Machine-learning estimates, not calculations

Formula & System & Functional & E_bind for Be_Hf²⁻ + Mn_Hf³⁻ -> (Be_Hf–Mn_Hf)⁵⁻ (positive if bound) [eV] \\
\hline
baddeleyite-type hafnium oxide & Be–Mn defect pair (Be_Hf–Mn_Hf) & ML-HSE & -0.87 \\